Rough figures, taken from calculations and perturbed at random

Q: What does approximate HSE06 give for the Ti_Hf-H_i pair in monoclinic HfO2?
A: The binding energy (positive if they attract) (Ti_Hf(-2) + H_i(-1) → Ti_Hf–H_i(-3)) is -0.01 eV.

Q: What does approximate HSE06 give for the Al_Ga-C_Ga complex in wurtzite GaN?
A: The neutral-state association energy is -0.16 eV.

Q: What does approximate HSE06 give for the nearest-neighbour pair of Zr substituting for Al and an extra H atom between lattice sites in wurtzite AlN?
A: The binding energy (positive if they attract) (Zr_Al(+1) + H_i(-1) → Zr_Al–H_i(0)) is 0.8 eV.

Task: estimate the approximate HSE06 result for a single Ga atom replacing As with a single As vacancy as its nearest neighbour in cubic GaAs (remark: Ga_As–v_As can rearrange into a lower defect).
Answer: location of ε(+1/0) above the valence band edge 0.44 eV

Q: What does approximate HSE06 give for a complex of one F atom in an interstitial position and the S_C substitutional defect at nearest-neighbour separation in 4H-SiC?
A: The ε(+3/+1) − E_V is -0.07 eV.

Task: estimate the approximate HSE06 result for the Mg_Si-P_Si complex in alpha-quartz SiO2 (remark: the host may rearrange around Mg_Si–P_Si(+2); the host may rearrange around Mg_Si–P_Si(+1)).
Answer: ε(+2/+1) measured down from the conduction band edge 7.22 eV

Q: What does approximate r2SCAN give for migration of interstitial gold in InGaZnO4 (P2/m) (ordered crystalline, charge +1) (remark: r2SCAN's barrier changed by +0.31 eV from the smaller supercell to the larger, so it may not be converged in the cell's size)?
A: The migration barrier (along [0 1 0]) is 1.42 eV.

Q: What does approximate HSE06 give for a complex of Si in place of one Ga atom and Si in place of one In atom in CuAu-I ordered InGaAs2 (an ordered alloy) (remark: Si_Ga–Si_In(+2) can rearrange into a lower defect)?
A: The binding energy (positive if they attract) (Fermi level at the valence band's top) is -0.65 eV.

Q: What does approximate HSE06 give for Bi on Ge's site next to C on Ge's site in α-Ge?
A: The transition level above valence band (+1/0) is 0.15 eV.

Task: estimate the approximate HSE06 result for N at a site normally held by O as a nearest neighbour of a single Si atom replacing Y in bixbyite Y2O3.
Answer: transition level above valence band (+2/+1) 2.05 eV

Q: What does approximate HSE06 give for a vacant Si site adjacent to the P_Si substitutional defect in zircon, ZrSiO4 (remark: P_Si–v_Si can rearrange into a lower defect; v_Si can rearrange into a lower defect)?
A: The pair binding energy at total charge -3 is 1.44 eV.

Q: What does approximate HSE06 give for a complex of substitutional Hf on the Zr sublattice and a Ti atom occupying a Zr site in monoclinic ZrO2?
A: The reaction energy gain for Hf_Zr(0) + Ti_Zr(-1) → Hf_Zr–Ti_Zr(-1) is 0.01 eV.